Properties predicted by machine learning.

## barium aluminum oxide (BaAl₄O₇) (space group Pmn2₁)
ML-r²SCAN results
hole effective mass: 7.4 m₀

## NaGa(WO4)2 (space group P-4m2)
ML-r²SCAN results
hole effective mass: 3.23 m₀

## PaTaRe₂Ru₂O₁₂ (space group Cmmm)
ML-r2SCAN+U results
hole effective mass: 1.76 m₀

## KAg₂SbS₄ (space group I222)
ML-r2SCAN+rVV10 results
hole effective mass: 0.52 m₀